| Crystal | Theory | Remark | Hole barrier from the first layer into the second [eV] |
|---|---|---|---|
| In0.625Al0.375As/GaAs0.6875Sb0.3125 on Si0.875Ge0.125(001) | ML-HSE06 with spin–orbit coupling | this method failed a lab check | -0.5 |
| junction between In0.3125Ga0.6875As0.75P0.25 and AlAs, (001) orientation, at the in-plane lattice constant of GaAs | ML-HSE06 with spin–orbit coupling | this method failed a lab check | 0.6 |
| junction between Hg0.625Cd0.375S0.3125Se0.6875 and CdS0.25Se0.625Te0.125, (001) orientation, at the in-plane lattice constant of CdSe | ML-HSE06 with spin–orbit coupling | this method failed a lab check | 0.1 |
| junction between InxGa1−xAs (x = 0.9375) and In0.5625Ga0.4375As0.8125Sb0.1875, (110) orientation, at the in-plane lattice constant of InP | ML-HSE06 with spin–orbit coupling | this method failed a lab check | -0.1 |
| junction between In0.625Al0.375As0.875P0.125 and InAs1−xPx (x = 0.0625), (001) orientation, at the in-plane lattice constant of GaAs0.1875P0.8125 | ML-HSE06 with spin–orbit coupling | this method failed a lab check | -0.3 |
| junction between GaSb and In0.4375Al0.5625As0.75P0.25, (001) orientation, at the in-plane lattice constant of InP | ML-HSE06 with spin–orbit coupling | this method failed a lab check | 1.2 |
| junction between GaAs1−xPx (x = 0.125) and Si1−xGex (x = 0.71875), (001) orientation, at the in-plane lattice constant of GaAs | ML-HSE06 with spin–orbit coupling | this method failed a lab check | -0.4 |
| junction between Si1−xSnx (x = 0.03125) and Si1−xGex (x = 0.25), (110) orientation, at the in-plane lattice constant of Ge | ML-HSE06 with spin–orbit coupling | this method failed a lab check | -0.1 |